Surrogate-model predictions (not simulated directly)

crystal	symmetry	system	functional	remark	result
tetragonal cadmium gallium telluride (CdGa₂Te₄)	I4̄	vacancy on the gallium sublattice (V_{Ga})	ML-hybrid DFT (HSE06)	further charges may be stable	acceptor ionization energy (0/-) 0.57 eV
(1 0 0) tetragonal Ta₂MoSi surface	P4₂/nbc	-	ML-RPBE	-	hydrogen adsorption energy calculated with the RPBE functional -0.89 eV